{"formula": "MgS1−xTex (x = 0.5)–InAs1−xPx (x = 0.5) heterointerface on InAs0.9375Sb0.0625(001)", "xc": "ML-HSE06+SOC", "remark": "this method failed a lab check", "valence band discontinuity ΔE_v (positive if higher in MgS0.5Te0.5) [eV]": -0.80}
{"formula": "PtTaHf2S6N", "sg": "P2/m", "xc": "ML-DFT-r2SCAN", "electron-phonon resistivity at 300 K [uOhm cm]": 81}
{"formula": "La4Al2Te2Pd2S", "sg": "R3m", "case": "neutral Al vacancy, Al-rich", "xc": "ML-DFT-r2SCAN", "defect formation enthalpy ΔH_f [eV]": 1.66}
{"formula": "BiNOF6", "sg": "Pa-3", "xc": "ML-r²SCAN+rVV10", "m_h* [m₀]": 6.8}
{"formula": "Hf2Ca3GeN6", "sg": "C2/m", "xc": "ML-DFT-r2SCAN", "remark": "without LO-TO splitting", "highest Γ-point phonon frequency [1/cm]": 649}
{"formula": "NiSbO5P", "sg": "P-1", "case": "neutral missing O atom, in the oxygen-rich limit", "xc": "ML-r²SCAN+U", "defect formation enthalpy ΔH_f [eV]": 4.26}
{"formula": "In0.75Al0.25P/In0.1875Al0.8125As0.5625Sb0.4375 on InP(001)", "xc": "ML-HSE06+SOC", "remark": "this method failed a lab check", "conduction band discontinuity ΔE_c (positive if higher in In0.1875Al0.8125As0.5625Sb0.4375) [eV]": 0.35}
{"formula": "P63/mmc Lu(0001) on P-3m1 MgI2(0001)", "xc": "ML-r²SCAN+rVV10 with HSE06 band edges", "remark": "this method failed a lab check", "φ_Bn [eV]": 0.30}
{"formula": "NaTaxNb1−xO3 (x = 0.5)–Sr0.5Pb0.5Zr0.5Ti0.5O3 heterointerface on LaAl0.5Y0.5O3(001)", "xc": "an ML model of a dielectric-dependent hybrid+SOC", "remark": "this method failed a lab check", "valence band discontinuity ΔE_v (positive if higher in NaTa0.5Nb0.5O3) [eV]": -0.93}
{"formula": "As47Si11Te42 glass", "xc": "ML-r²SCAN+D3", "remark": "a learned potential made the glass", "predicted electronic band gap ignoring tail states [eV]": 1.16}
{"formula": "ZnScMgSb5O16", "sg": "P2_1/c", "case": "(0 1 3) surface, from the bulk band edges", "xc": "ML-DFT-HSE06", "ionization energy [eV]": 8.82}
{"formula": "As53Se47 glass", "xc": "ML-r²SCAN+rVV10", "remark": "a learned potential made the glass", "dens. [g/cc]": 4.47}
{"formula": "hexagonal Mg(10-11) contact to hexagonal MnTe(0001)", "xc": "ML-r²SCAN+rVV10 with HSE06 band edges", "remark": "this method failed a lab check", "φ_Bn [eV]": 0.58}
{"formula": "Bi2OSe2", "sg": "Pnma", "case": "(100) surface, from the bulk band edges", "xc": "ML-DFT-r2SCAN", "ionization energy [eV]": 5.27}
{"formula": "GaAs0.0625Sb0.9375/Si0.5Ge0.5 on InP(001)", "xc": "ML-HSE06+SOC", "remark": "this method failed a lab check", "valence band discontinuity ΔE_v (positive if higher in GaAs0.0625Sb0.9375) [eV]": 0.40}
{"formula": "TeSe2", "sg": "P4_12_12", "case": "Nb incorporated on the Te sublattice", "xc": "ML-DD-RSH-CAM", "remark": "further charges may be stable", "(0/1-) charge transition level above the VBM [eV]": 1.05}
{"formula": "WO2Br2", "sg": "Pmc2_1", "case": "antisite Br on the O sublattice", "xc": "ML-r²SCAN+rVV10 with HSE06 band edges", "remark": "further charges may be stable", "(1+/0) charge transition level above the VBM [eV]": 1.73}
{"formula": "Sn3P2O8", "sg": "P2_1/c", "xc": "ML-DFT-r2SCAN", "electron effective mass m* [m₀]": 1.13}
{"formula": "interface between Ir(001) and scheelite-type LiYF4(112)", "xc": "ML-r²SCAN+rVV10 with HSE06 band edges", "φ_Bn [eV]": 4.86}
{"formula": "Ca2CoZr8", "sg": "Cm", "xc": "ML-DFT-r2SCAN", "remark": "without LO-TO splitting", "highest Γ-point phonon frequency [1/cm]": 228}
{"formula": "Pd2KAs2", "sg": "Pnma", "xc": "ML-DFT-r2SCAN", "elastic shear modulus [GPa]": 17.1}
{"formula": "Y2GeO5", "sg": "C2/c", "xc": "ML-DFT-HSE06", "predicted energy band gap [eV]": 5.82}
{"formula": "LiGa5S8", "sg": "F-43m", "xc": "ML-DFT-r2SCAN", "mean κ_lat at 300 K with no phonon–isotope scattering (r2SCAN phonon BTE) [W m⁻¹ K⁻¹]": 4.2}
{"formula": "Al5Ca2F19", "sg": "C2/m", "xc": "ML-DFT-r2SCAN", "predicted energy band gap [eV]": 7.71}